Machine-learning estimates for known or invented materials (not calculations).

hexagonal Dy(10-10) deposited on cubic Ag3PO4(100) was studied in ML-r²SCAN+rVV10 (remark: this method failed a lab check), where its work of separation equals 4.83 J/m².